Estimated by a model fitted to DFT

crystal, method, remark, result
P63/mmc Ta2GaC(0001) on Fm-3m ThN(100), ML-predicted r2SCAN+rVV10, -, work of separation per unit area 2.6 J/m^2
cubic Pd(100) on orthorhombic TiGe2(010), ML-predicted r2SCAN+rVV10, -, work of separation per unit area 3.7 J/m^2
monoclinic SrBiO3(010) on orthorhombic Rh2S3(010), ML-predicted r2SCAN+rVV10, -, work of separation per unit area 1.5 J/m^2
orthorhombic Y3Ge5(011) on cubic RbH(110), ML-predicted r2SCAN+rVV10, this method failed a lab check: work of separation, work of separation per unit area 0.9 J/m^2
Cmc21 Sr2Nb2O7(010) on Pnma Sb2S3(100), ML-predicted r2SCAN+rVV10, -, work of separation per unit area 0.3 J/m^2
P63/mmc Ti(10-11) on I4/mmm Y2BiO2(001), ML-predicted r2SCAN+rVV10, -, work of separation per unit area 3.2 J/m^2
orthorhombic BiTi8O7(010) on orthorhombic TcP3(100), ML-predicted r2SCAN+rVV10, this method failed a lab check: work of separation, work of separation per unit area 1.8 J/m^2
orthorhombic ZrGeTe4(010) on cubic ThNiSn(110), ML-predicted r2SCAN+rVV10, -, work of separation per unit area 1.2 J/m^2
orthorhombic Ag2BaSnS4(001) on cubic CuI(110), ML-predicted r2SCAN+rVV10, -, work of separation per unit area 0.4 J/m^2
cubic Ta(100) on tetragonal TiGa3(112), ML-predicted r2SCAN+rVV10, -, work of separation per unit area 3.6 J/m^2
hexagonal VB2(10-11) on cubic SrS(100), ML-predicted r2SCAN+rVV10, this method failed a lab check: work of separation, work of separation per unit area 0.6 J/m^2
Cd(0001)–HfSiO4(100) (zircon structure) interface, ML-predicted r2SCAN+rVV10, this method failed a lab check: a work of adhesion's change between two substrates, interface separation energy 0.5 J/m^2
cubic ScRh3(100) on cubic ZnSe(100), ML-predicted r2SCAN+rVV10, this method failed a lab check: work of separation, work of separation per unit area 2.6 J/m^2
tetragonal Nb4N5(001) on cubic YN(100), ML-predicted r2SCAN+rVV10, this method failed a lab check: work of separation, work of separation per unit area 2 J/m^2
rhombohedral Ba3V2O8(0001) on cubic NaBr(100), ML-predicted r2SCAN+rVV10, -, work of separation per unit area 0.3 J/m^2
monoclinic MoO2(100) on orthorhombic Ni2Ge(001), ML-predicted r2SCAN+rVV10, -, work of separation per unit area 1.9 J/m^2
cubic AlAs(110) on rhombohedral Cs2O(10-14), ML-predicted r2SCAN+rVV10, -, work of separation per unit area 0.5 J/m^2
W(110) (Im-3m) on orthorhombic LaRhO3(001), ML-predicted r2SCAN+rVV10, this method failed a lab check: work of separation, work of separation per unit area 4.3 J/m^2
monoclinic La2SiO5(10-1) on rhombohedral BaTiF6(01-12), ML-predicted r2SCAN+rVV10, -, work of separation per unit area 0.8 J/m^2
I4/mmm TiH2(112) on P-3m1 SrMg2As2(0001), ML-predicted r2SCAN+rVV10, this method failed a lab check: work of separation, work of separation per unit area 1.2 J/m^2
cubic KMgH3(110) on orthorhombic CaSnO3(100), ML-predicted r2SCAN+rVV10, -, work of separation per unit area 2.3 J/m^2
P6/mmm La10Si8O3(10-10) on Pm-3m TmTl(111), ML-predicted r2SCAN+rVV10, -, work of separation per unit area 1.9 J/m^2
orthorhombic ZnSiN2(010) on cubic MnS(100), ML-predicted r2SCAN+rVV10, -, work of separation per unit area 1.9 J/m^2
tetragonal MoB(001) on cubic BeSe(100), ML-predicted r2SCAN+rVV10, this method failed a lab check: work of separation, work of separation per unit area 1.3 J/m^2
hexagonal BeO(11-20) on cubic BP(110), ML-predicted r2SCAN+rVV10, -, work of separation per unit area 0.3 J/m^2
orthorhombic ZrO2(110) on trigonal BaSb2O6(10-12), ML-predicted r2SCAN+rVV10, -, work of separation per unit area 2.2 J/m^2
Fm-3m Cu(110) on Im-3m W(100), ML-predicted r2SCAN+rVV10, -, work of separation per unit area 4.4 J/m^2
tetragonal Cu2HgSiTe4(001) on orthorhombic BeO2H2(011), ML-predicted r2SCAN+rVV10, -, work of separation per unit area 0.4 J/m^2
tetragonal MoSi2(110) on trigonal Ta2C(0001), ML-predicted r2SCAN+rVV10, -, work of separation per unit area 5 J/m^2
monoclinic La2Si2O7(011) on tetragonal BaO2(001), ML-predicted r2SCAN+rVV10, -, work of separation per unit area 0.7 J/m^2
Co(0001)–Ti-terminated Ti2AlN(0001) (211 MAX structure) interface, ML-predicted r2SCAN+rVV10, "this method has passed no lab check, and failed one on pairs that react", interface separation energy 5.3 J/m^2
tetragonal InGaP2(100) [zincblende (110)] on tetragonal Ag2ZnSnS4(001), ML-predicted r2SCAN+rVV10, -, work of separation per unit area 0.6 J/m^2